Estimated by a model fitted to DFT

LuRh2(110)/ScAl3(110) interface; ML-r²SCAN+rVV10; ideal work of separation 4.66 J/m2
Ag2F(01-11)/PbI2(0001) interface; ML-r²SCAN+rVV10 (remark: this method failed a lab check: work of separation); ideal work of separation 0.36 J/m2
Pt(100)/BaNb4O6(100) interface; ML-r²SCAN+rVV10; ideal work of separation 4.19 J/m2
YbIn(110)/PrHg(110) interface; ML-r²SCAN+rVV10; ideal work of separation 1.97 J/m2
Sr(0001)/Os(10-10) interface; ML-r²SCAN+rVV10; ideal work of separation 2.79 J/m2
Ti2O3(01-12)/cubic LaAlO3(100) interface; ML-r²SCAN+rVV10 (remark: this method failed a lab check: work of separation); ideal work of separation 2.71 J/m2
CoAl(110)/In2Ge2O7(110) interface; ML-r²SCAN+rVV10 (remark: this method failed a lab check: work of separation); ideal work of separation 2.03 J/m2
CaO(100)/GdTaO4(010) interface; ML-r²SCAN+rVV10; ideal work of separation 0.74 J/m2
Ta(111)/Ti(0001) interface; ML-r²SCAN+rVV10; ideal work of separation 4.88 J/m2
Ti3Se4(10-10)/CoGe(100) interface; ML-r²SCAN+rVV10; ideal work of separation 1.74 J/m2
TiSi2(111) [Fddd]/TiIr3(100) interface; ML-r²SCAN+rVV10; ideal work of separation 4.95 J/m2
Fe(110) on Nb2O5(111) (B-type pentoxide structure); ML-r²SCAN+rVV10 (remark: this method failed a lab check: a work of adhesion's change between two substrates); ideal work of separation 1.61 J/m2
ScPO4(110)/CaS(100) interface; ML-r²SCAN+rVV10; ideal work of separation 0.45 J/m2
CoGa3(001)/PrHg(100) interface; ML-r²SCAN+rVV10; ideal work of separation 3.02 J/m2
Ti5Te4(100)/Ni2Si(001) interface; ML-r²SCAN+rVV10; ideal work of separation 1.58 J/m2
NiB(110)/Ti2C(111) interface; ML-r²SCAN+rVV10; ideal work of separation 5.08 J/m2